Surrogate-model predictions

According to ML-estimated HSE06, La on Hf's site next to Re on Hf's site in monoclinic HfO2 [P21/c] has a pairing energy (Fermi level in the middle of the gap, positive = bound) of 0.42 eV.

At the estimated HSE06 level, the C(Ga)-N(As) associate in ZB GaAs shows a pairing energy (neutral defects, positive = bound) of 0.37 eV.

At the estimated HSE06 level, the Na(Si)-S(N) associate in beta-Si3N4 shows a pairing energy (Na(Si)′′′ + S(N)^{•} → (Na(Si)–S(N))′′, positive = bound) of 2.72 eV.

According to surrogate HSE06, Cl on S's site next to interstitial Ni in 2H-MoS2 [P63/mmc] has a pairing energy (Fermi level at the conduction band minimum, positive = bound) of 0.1 eV.

At the ML-estimated HSE06 level, the Sb(C)-Cl(i) associate in C [Fd-3m, cubic] shows a pairing energy (Fermi level in the middle of the gap, positive = bound) of -0.04 eV.

At the estimated HSE06 level, Be on B's site next to Sc on B's site in cubic BAs [F-43m] shows a pairing energy (Be(B)′ + Sc(B)^{×} → (Be(B)–Sc(B))′, positive = bound) of 0.04 eV.

At the surrogate HSE06 level, the Mg(Y)-N(O) associate in cubic Y2O3 [Ia-3, cubic] shows a pairing energy (Mg(Y)′ + N(O)^{••••} → (Mg(Y)–N(O))^{•••}, positive = bound) of 2.55 eV.

According to ML-predicted HSE06, the W(Ga)-Ga(i) associate in monoclinic Ga2O3 has a pairing energy (W(Ga)^{••} + Ga(i)^{•••} → (W(Ga)–Ga(i))^{•••••}, positive = bound) of -1.75 eV.

At the estimated HSE06 level, the Se(O)-Te(O) associate in alpha-quartz SiO2 shows a pairing energy (Se(O)^{×} + Te(O)^{•} → (Se(O)–Te(O))^{•}, positive = bound) of 0.89 eV.

According to ML-HSE06, Ta on La's site next to interstitial N in rhombohedral LaAlO3 [R-3c] has a pairing energy (Ta(La)′ + N(i)′ → (Ta(La)–N(i))′′, positive = bound) of 0.97 eV.

At the surrogate HSE06 level, the P(Si)-Sn(C) associate in 4H-SiC shows a pairing energy (neutral defects, positive = bound) of 0.54 eV.

According to estimated HSE06, the C(Hf)-H(i) associate in HfSiO4 [I4_1/amd, tetragonal] has a pairing energy (C(Hf)′′′′ + H(i)′ → (C(Hf)–H(i))′′′′′, positive = bound) of 1.04 eV.

At the ML-HSE06 level, the Si(Ge)-Fe(i) associate in alpha-Ge shows a pairing energy (Fermi level at the valence band maximum, positive = bound) of 0.07 eV.

According to ML-estimated HSE06, interstitial C next to interstitial H in HfZrO4 [Pc] (an ordered alloy) has a pairing energy (Fermi level at the conduction band minimum, positive = bound) of 0.46 eV.

According to ML-predicted HSE06, the C(O)-Sr(Ti) associate in anatase TiO2 has a pairing energy (C(O)^{•} + Sr(Ti)′′ → (C(O)–Sr(Ti))′, positive = bound) of 0.53 eV.

According to estimated HSE06, the Mo(B)-Li(i) associate in BN [F-43m, cubic] has a pairing energy (neutral defects, positive = bound) of 2.9 eV.

According to ML-estimated HSE06, the Cd(Al)-Y(Al) associate in wurtzite AlN [P6_3mc, hexagonal] has a pairing energy (Cd(Al)^{×} + Y(Al)^{×} → (Cd(Al)–Y(Al))^{×}, positive = bound) of 0.08 eV.

At the ML-HSE06 level, the Be(Al)-In(Al) associate in alpha-Al2O3 shows a pairing energy (neutral defects, positive = bound) of 0.23 eV.

At the ML-HSE06 level, a substitutional Sb impurity at the Ga site next to a substitutional B impurity at the Zn site in ZnGaInO4 [P2/m] (ordered alloy phase) shows a pairing energy (B(Zn)^{•} + Sb(Ga)^{••} + 2 e⁻ → (B(Zn)–Sb(Ga))^{•}, positive = bound) of -0.16 eV.

According to ML-predicted HSE06, Ni on Ti's site next to a vacancy of O in tetragonal SrTiO3 [I4/mcm] has a pairing energy (Ni(Ti)′ + Va(O)^{••} → (Ni(Ti)–Va(O))^{•}, positive = bound) of 0.46 eV.

At the ML-estimated HSE06 level, the Mg(Si)-Si(i) associate in zinc-blende SiGe (an ordered alloy) shows a pairing energy (Fermi level at the valence band maximum, positive = bound) of 1.61 eV.

At the ML-estimated HSE06 level, the Se(O)-Li(i) associate in monoclinic ZrO2 [P2_1/c, monoclinic] shows a pairing energy (Se(O)^{••••} + Li(i)^{•} → (Se(O)–Li(i))^{•••••}, positive = bound) of -0.27 eV.

At the ML-predicted HSE06 level, Hf on Ga's site next to P on N's site in wurtzite GaN [P63mc] shows a pairing energy (neutral defects, positive = bound) of -0.22 eV.

According to ML-predicted HSE06, the Mg(Ge)-Ta(Ge) associate in rutile GeO2 [P4_2/mnm, tetragonal] has a pairing energy (Mg(Ge)′′ + Ta(Ge)^{•} → (Mg(Ge)–Ta(Ge))′, positive = bound) of 1.15 eV.

According to ML-HSE06, the C(Sc)-La(Sc) associate in cubic Sc2O3 [Ia-3, cubic] has a pairing energy (C(Sc)′ + La(Sc)^{×} → (C(Sc)–La(Sc))′, positive = bound) of 0.75 eV.

At the estimated HSE06 level, the Ba(Zn)-Li(i) associate in zincite (ZnO) shows a pairing energy (Ba(Zn)^{×} + Li(i)^{•} → (Ba(Zn)–Li(i))^{•}, positive = bound) of 0.14 eV.

At the surrogate HSE06 level, the Lu(Zn)-Ni(Zn) associate in zinc-blende ZnTe shows a pairing energy (Lu(Zn)^{•} + Ni(Zn)′ → (Lu(Zn)–Ni(Zn))^{×}, positive = bound) of 0.35 eV.

According to ML-estimated HSE06, the Na(In)-H(i) associate in c-In2O3 has a pairing energy (Na(In)′ + H(i)^{•} → (Na(In)–H(i))^{×}, positive = bound) of 1.09 eV.

At the ML-predicted HSE06 level, the Al(La)-Cu(i) associate in hexagonal La2O3 [P-3m1, trigonal] shows a pairing energy (neutral defects, positive = bound) of 0.83 eV.

According to ML-predicted HSE06, the Ga(P)-Ni(i) associate in zinc-blende InP [F-43m, cubic] has a pairing energy (Ga(P)′′ + Ni(i)^{×} → (Ga(P)–Ni(i))′′, positive = bound) of 0.39 eV.

According to surrogate HSE06, Pd on Si's site next to interstitial F in diamond cubic Si [Fd-3m] has a pairing energy (Pd(Si)^{×} + F(i)′ → (Pd(Si)–F(i))′, positive = bound) of 0.94 eV.

At the surrogate HSE06 level, the C(O)-Se(O) associate in B1 MgO shows a pairing energy (C(O)^{••••••} + Se(O)^{×} → (C(O)–Se(O))^{••••••}, positive = bound) of 1.22 eV.